Estimates, from a fitted model

Columns: ML-estimated bulk modulus [GPa]; ML-estimated Vickers hardness [GPa]; ML-estimated volume per atom [Å³]; ML-estimated shear modulus [gigapascals]; ML-estimated formation energy [eV atom⁻¹]
CaIF is 24.4 1.35 25.0 15 -3.03
Nd3NaP3BrO15 is 97 5.4 13.47 42 -2.84
Ti4.36Zr0.6Si2.664Al0.376 is 134 12.9 15.97 90 -0.77
tetragonal YbCoGe3 (I4mm) is 93 4.05 17.45 43 -0.49
MgC6 is 142 20.5 9.07 120 0.11
Mo2Rh is 277 5.4 14.82 100 -0.06
Ta2InC is 206 4.51 15.39 100 -0.44
Nb2SnN is 188 3.77 15.16 72 -0.72